{"compound": "Rb4Dy3InO8", "space_group": "P6_3/mmc", "method": "ML-DFT-HSE06", "formation energy per atom [eV/atom]": -2.5}
{"compound": "Ca2MnSi2", "space_group": "C2/m", "method": "ML-DFT-r2SCAN", "formation energy per atom [eV/atom]": -0.5}
{"compound": "In2Ni3Pd", "space_group": "R-3m", "method": "ML-DFT-r2SCAN", "ħω_p [eV]": 4.1}
{"compound": "Sr12Mg11O33", "space_group": "R32", "method": "ML-r2SCAN+U", "formation energy per atom [eV/atom]": -2.5}